Estimated by a model fitted to DFT

At the estimated DFT-HSE06 level, a complex of Zn at the La position and a native La interstitial in rhombohedral LaAlO$_{3}$ (space group R$\bar{3}$c, no. 167) shows a binding energy E$_{b}$ ((Zn$_\text{La}$-La$_\text{i}$)$^{1+}$ formed from Zn$_\text{La}^{1-}$ + La$_\text{i}^{2+}$, energy released on pairing) of 2.06 eV.
At the ML-DFT-HSE06 level, P on Si's site next to vanadium (V, which isn't a vacancy) on Ge's site in zinc-blende SiGe (space group F-43m) (an ordered alloy) shows a binding energy E$_{b}$ (Fermi level in the middle of the gap, energy released on pairing) of 0.8 eV.
At the estimated DFT-HSE06 level, Pd on Si's site next to interstitial Co in diamond cubic Si (space group Fd-3m) shows a binding energy E$_{b}$ ((Pd$_\text{Si}$-Co$_\text{i}$)$^{1+}$ formed from Pd$_\text{Si}^{0}$ + Co$_\text{i}^{1+}$, energy released on pairing) of 0.6 eV.
According to ML-DFT-HSE06, a complex of P on the In site and Sc at the In position in indium phosphide InP has a binding energy E$_{b}$ (neutral pair from neutral constituents, energy released on pairing) of 0.15 eV.
At the estimated DFT-HSE06 level, a complex of Na at the Ga position and Y at the Ga position in gallium nitride GaN shows a binding energy E$_{b}$ (Fermi level at the valence band maximum, energy released on pairing) of 0.14 eV.
According to ML-DFT-HSE06, a complex of Al at the B position and an interstitial Co atom in h-BN (space group P6$_{3}$/mmc, no. 194) has a binding energy E$_{b}$ (Fermi level at the valence band maximum, energy released on pairing) of 0.43 eV.
At the ML-predicted DFT-HSE06 level, a complex of W at the Hf position and a native Hf interstitial in monoclinic HfO$_{2}$ (space group P2$_{1}$/c, no. 14) shows a binding energy E$_{b}$ (Fermi level at the conduction band minimum, energy released on pairing) of 2.1 eV.
At the estimated DFT-HSE06 level, a complex of Ta at the Ga position and Zr at the Ga position in monoclinic Ga$_{2}$O$_{3}$ shows a binding energy E$_{b}$ (neutral pair from neutral constituents, energy released on pairing) of 0.18 eV.